A fitted model's guesses for known or invented materials (not calculations).

Cu₂Fe₂Te₇Cl₈ in C2/c | ML-r²SCAN+rVV10 shifted to the HSE06 gap | predicted absorption onset relative to the band gap 0.11 eV
TcNi₃ in R3̄m | ML-r²SCAN | smallest principal value of unscreened ħω_p 3.7 eV